Estimates for ideal, clean interfaces

crystal & functional & remark & work of separation W_sep [J m⁻²] \\
\hline
Cmcm VB(010) on P63/mmc Be(0001) & ML-estimated r²SCAN+rVV10 & - & 4.67 \\
P63/mmc Re(0001) on Cmc21 Si2N2O(100) & ML-estimated r²SCAN+rVV10 & this method failed a lab check: work of separation & 3.03 \\
Fm-3m ScSb(100) on P-3m1 SrZn2P2(0001) & ML-estimated r²SCAN+rVV10 & this method failed a lab check: work of separation & 0.79 \\
Pnma Sr2Ge(100) on Pnma GdAlO3(110) & ML-estimated r²SCAN+rVV10 & - & 1.4 \\
film of cubic LaMg2(100) on orthorhombic FeAl3Si2(001) & ML-estimated r²SCAN+rVV10 & - & 3.04 \\
film of orthorhombic PdGe(111) on cubic NbC(100) & ML-estimated r²SCAN+rVV10 & - & 1.69 \\
P4132 Mo3Al2C(100) on Fm-3m Ir(100) & ML-estimated r²SCAN+rVV10 & - & 5.24 \\
Ba(110)/Re-terminated rhenium diboride-structured ReB2(0001) interface & ML-estimated r²SCAN+rVV10 & this method has passed no lab check, and failed one on pairs that react & 2.11 \\